Estimates for ideal, clean interfaces

zinc(0001) on a tantalum pentoxide (111) (B-type pentoxide structure) substrate by ML-r²SCAN+rVV10 (remark: this method failed a lab check: a work of adhesion's change between two substrates) -> work of separation 0.4 J m⁻²
P21/m Nb2Se3(10-1) on Pm-3m SrTl(110) by ML-r²SCAN+rVV10 -> work of separation 1.1 J m⁻²
trigonal silica(10-10) on rhombohedral La4Ti3O12(01-12) by ML-r²SCAN+rVV10 -> work of separation 3.3 J m⁻²
cubic hafnium dodecaboride (110) on cubic ThRh3(110) by ML-r²SCAN+rVV10 -> work of separation 5.7 J m⁻²
orthorhombic zirconia(100) on triclinic HZO(001) [baddeleyite (001)] by ML-r²SCAN+rVV10 -> work of separation 3.6 J m⁻²
trigonal BaMg2As2(0001) on cubic aluminum antimonide (111)B by ML-r²SCAN+rVV10 -> work of separation 1.1 J m⁻²
rhombohedral MgPdF6(11-20) on cubic sodium fluoride (100) by ML-r²SCAN+rVV10 -> work of separation 0.3 J m⁻²
cubic Ti3AlN(110) on cubic Nb3Pt(110) by ML-r²SCAN+rVV10 -> work of separation 5.4 J m⁻²
cubic silver iodide (100) on tetragonal copper indium telluride (001) by ML-r²SCAN+rVV10 -> work of separation 1.2 J m⁻²
silver(111) on a silicon carbide (11−20) (4H structure) substrate by ML-r²SCAN+rVV10 (remark: this method failed its lab check) -> work of separation 1.9 J m⁻²
P-3m1 TiTe2(0001) on Fm-3m Co2MnSi(111) by ML-r²SCAN+rVV10 -> work of separation 2.4 J m⁻²
tetragonal MnIr(112) on trigonal BaMg2As2(0001) by ML-r²SCAN+rVV10 (remark: this method failed a lab check: work of separation) -> work of separation 2.3 J m⁻²
P4/nmm NdOCl(001) on R-3m LaCuO2(01-12) by ML-r²SCAN+rVV10 -> work of separation 0.7 J m⁻²
hexagonal zirconium(0001) on cubic SrPd2(100) by ML-r²SCAN+rVV10 -> work of separation 3.2 J m⁻²
hexagonal Nb3S4(10-10) on monoclinic Nb2Se(100) by ML-r²SCAN+rVV10 -> work of separation 2.2 J m⁻²
orthorhombic nickel monosilicide (001) on tetragonal dititanium nitride (110) by ML-r²SCAN+rVV10 -> work of separation 4.1 J m⁻²
Fd-3m MgCu2(111) on Fd-3m SrPd2(111) by ML-r²SCAN+rVV10 -> work of separation 2.2 J m⁻²
cubic cobalt(100) on orthorhombic dysprosium chloride (010) by ML-r²SCAN+rVV10 (remark: this method failed a lab check: work of separation) -> work of separation 0.7 J m⁻²
tetragonal Cu2CdSiTe4(110) on hexagonal lithium niobite (0001) by ML-r²SCAN+rVV10 -> work of separation 0.5 J m⁻²
orthorhombic nickel monoboride (010) on orthorhombic CaAg(010) by ML-r²SCAN+rVV10 -> work of separation 2 J m⁻²
tetragonal copper gallium sulfide (110) on monoclinic CuNbO3(110) by ML-r²SCAN+rVV10 -> work of separation 0.7 J m⁻²
cubic PdGa(100) on monoclinic tantalum diarsenide (20-1) by ML-r²SCAN+rVV10 -> work of separation 1.8 J m⁻²
cubic HoMg(100) on tetragonal dihafnium silicide (101) by ML-r²SCAN+rVV10 -> work of separation 2.7 J m⁻²
cubic molybdenum(110) on tetragonal niobium tetratelluride (110) by ML-r²SCAN+rVV10 -> work of separation 2.3 J m⁻²